Estimated by a model fitted to DFT

hexagonal NbSi2(10-11) on top of orthorhombic SrSi6N8(010) by estimated r2SCAN+rVV10 (remark: this method failed a lab check: work of separation) => interfacial work of separation 2.25 J/m2
Mo-ended Mo3Si(110) covered by Be(0001) by estimated r2SCAN+rVV10 (remark: this method has passed no lab check, and failed one on pairs that react) => interfacial work of separation 4.26 J/m2
pyrite CoS2(100) on top of chalcopyrite MgGeP2(100) by estimated r2SCAN+rVV10 (remark: this method failed a lab check: work of separation) => interfacial work of separation 0.87 J/m2
tetragonal Sn(110) on top of orthorhombic InSbS3(001) by estimated r2SCAN+rVV10 (remark: this method failed a lab check: work of separation) => interfacial work of separation 0.52 J/m2
tetragonal Zr2Ni(110) on top of tetragonal SnO(001) by estimated r2SCAN+rVV10 (remark: this method failed a lab check: work of separation) => interfacial work of separation 1.53 J/m2
P21/m Bi2In4S9(100) on R-3m NaTmS2(10-14) by estimated r2SCAN+rVV10 => interfacial work of separation 0.49 J/m2
perovskite GdGaO3(001) on top of cubic CdF2(110) by estimated r2SCAN+rVV10 => interfacial work of separation 1.8 J/m2
cubic MgAg(111) on top of tetragonal TiSb2(112) by estimated r2SCAN+rVV10 => interfacial work of separation 1.54 J/m2
orthorhombic BaAg2(011) on top of hexagonal Ni3N(10-11) by estimated r2SCAN+rVV10 => interfacial work of separation 2.24 J/m2
tetragonal CuAl2(110) on top of hexagonal V2AlC(0001) by estimated r2SCAN+rVV10 => interfacial work of separation 4.51 J/m2
I4/mcm Zr2Si(101) on R-3m MgB9N(01-15) by estimated r2SCAN+rVV10 (remark: this method failed a lab check: work of separation) => interfacial work of separation 4.03 J/m2
cubic SrCl2(110) on top of cubic RbGeI3(110) by estimated r2SCAN+rVV10 => interfacial work of separation 0.25 J/m2
tetragonal NbTe4(110) on top of cubic Si(110) by estimated r2SCAN+rVV10 (remark: this method failed a lab check: work of separation) => interfacial work of separation 1.22 J/m2
Fm-3m GeTe(100) on I41/a HfGeO4(001) by estimated r2SCAN+rVV10 => interfacial work of separation 0.26 J/m2
P4/nmm LaOF(001) on I4/m Ba2CaWO6(110) by estimated r2SCAN+rVV10 => interfacial work of separation 1.3 J/m2
α-Pt2Si(100) on top of orthorhombic YGe(010) by estimated r2SCAN+rVV10 => interfacial work of separation 2.75 J/m2
P-3m1 SrMg2As2(10-11) on R-3m Ba2NF(0001) by estimated r2SCAN+rVV10 => interfacial work of separation 0.82 J/m2
ZrSi2-type HfGe2(010) on top of orthorhombic BaZnF4(110) by estimated r2SCAN+rVV10 (remark: this method failed a lab check: work of separation) => interfacial work of separation 1.35 J/m2
CsCl-type YbIn(100) on top of delafossite CuCrO2(1-102) by estimated r2SCAN+rVV10 (remark: this method failed a lab check: work of separation) => interfacial work of separation 1.68 J/m2
orthorhombic RuB2(100) on top of trigonal SiO2(10-10) by estimated r2SCAN+rVV10 (remark: this method failed a lab check: work of separation) => interfacial work of separation 2.55 J/m2
ReB2(11−20) covered by Ta(110) by estimated r2SCAN+rVV10 (remark: this method has passed no lab check, and failed one on pairs that react) => interfacial work of separation 5.77 J/m2
wurtz-stannite AgCd2GaS4(100) on top of rhombohedral NaHoS2(0001) by estimated r2SCAN+rVV10 => interfacial work of separation 0.51 J/m2
W-ended WC(0001) covered by Nb(110) by estimated r2SCAN+rVV10 (remark: this method has passed no lab check, and failed one on pairs that react) => interfacial work of separation 5.16 J/m2
Im-3m Mo(110) on P63/m Nb3S4(10-10) by estimated r2SCAN+rVV10 => interfacial work of separation 2.3 J/m2
tetragonal NbAs(001) on top of rhombohedral PdCoO2(01-15) by estimated r2SCAN+rVV10 => interfacial work of separation 3.98 J/m2
trigonal Ti3O(10-10) on top of rhombohedral MgCN2(01-12) by estimated r2SCAN+rVV10 (remark: this method failed a lab check: work of separation) => interfacial work of separation 1.2 J/m2
NaCl-type LaBi(100) on top of cubic SrMg(100) by estimated r2SCAN+rVV10 => interfacial work of separation 0.99 J/m2
hexagonal NiSb(0001) on top of hexagonal YCuO2(10-10) by estimated r2SCAN+rVV10 (remark: this method failed a lab check: work of separation) => interfacial work of separation 1.66 J/m2
P-6m2 MoP(0001) on R-3 MgTiO3(0001) by estimated r2SCAN+rVV10 (remark: this method failed a lab check: work of separation) => interfacial work of separation 1.54 J/m2
P212121 GeF2(100) on R-3m RbTmO2(10-14) by estimated r2SCAN+rVV10 => interfacial work of separation 0.95 J/m2
Pm-3m YZn(100) on I-42d SiO2(100) by estimated r2SCAN+rVV10 (remark: this method failed a lab check: work of separation) => interfacial work of separation 2.89 J/m2
hexagonal Nb2AlC(0001) on top of orthorhombic perovskite NaMgF3(001) by estimated r2SCAN+rVV10 (remark: this method failed a lab check: work of separation) => interfacial work of separation 1.07 J/m2